Mg2Zn7Sn3Ge3As14 (I-4), Sn vacancy by ML-r2SCAN with HSE06 band edges (remark: further charges may be stable) → (+/0) donor level above the valence band 0.27 eV
Li2 O7 Sc2 Sm2 (C2/m), V_{O} center by ML-r2SCAN with HSE06 band edges (remark: further charges may be stable; 4f levels left out) → (+/0) donor level above the valence band 4.08 eV
P6 S18 Sc4 (P-1), N_{S} center by ML-r2SCAN+rVV10 with HSE06 band edges (remark: further charges may be stable) → (+/0) donor level above the valence band 0.46 eV
ordered CaZr0.5Ti0.5SiO5 (P-1), Nb_{Ti} center by ML-r2SCAN with HSE06 band edges (remark: further charges may be stable) → (+/0) donor level above the valence band 3.94 eV